# Neural-network predictions for real and hypothetical materials

Ba5 Co1 Cu2 Ga3 (P-1) by ML-r2SCAN → shear modulus 10 GPa
a-As8Te17Se75 (at.%) by ML-r2SCAN+D3 (remark: a learned potential made the glass) → estimated band gap excluding tail states 1.3 eV
Hf2 Ho2 O7 (Fd-3m) by ML-TASK (remark: 4f levels left out) → estimated band gap 4.7 eV
SnS2 (0001) on top of AgInTe2 (110) by ML-r2SCAN+rVV10 with HSE06 band edges → band offset VBM(film) − VBM(substrate) -1.8 eV
Ag1 Al5 S4 Te4 (P1) by ML-HSE06 → estimated band gap 2.8 eV
Sr2Ta6O15(TeO3)2 (C2/m), Sr migration by the vacancy mechanism, charge: 2, path: the easiest by ML-r2SCAN on a learned potential's paths → E_m 3.2 eV
Au1 Ti2 W1 (Fm-3m), (210) facet by ML-r2SCAN → surface energy γ 2.4 J m-2
Al1 La2 Pd3 (R-3m), neutral Pd monovacancy, in the palladium-rich limit by ML-r2SCAN → energy of formation 2.1 eV
amorphous Si55N22H12O11 at 2.493 g/cm³ by ML-r2SCAN+rVV10 (remark: a learned potential made the glass) → energy of formation ΔE_f -0.7 eV per atom
InIrSe3 (R-3), N on Se's site, in the growth that favours it most by ML-r2SCAN+rVV10 with HSE06 band edges (remark: further charges may be stable) → E_form (E_F at midgap) 3.4 eV
single-layer SnS2 on a Mg (0001) electrode by ML-r2SCAN+rVV10 with HSE06 band edges (remark: this method failed a lab check) → Schottky barrier height for electrons 0.5 eV
Fe1 Ru3 V4 (Pmmm), (010) facet by ML-r2SCAN → E_vac − E_F 4.5 eV
Cr1 Ge3 Y1 (P63/mmc) by ML-r2SCAN → estimated band gap 0.0 eV
Be2 C1 Mg1 N6 Ti5 (R3m), (0001) facet by ML-r2SCAN → E_vac − E_F 3.5 eV
Bi5 Li9 Lu6 O20 (Pnma), (120) facet, from the bulk band edges by ML-HSE06 → ionization energy 4.4 eV
amorphous Si51Mg26La23 oxide by an ML model of a learned potential → mass density (ρ) 3.6 g/cc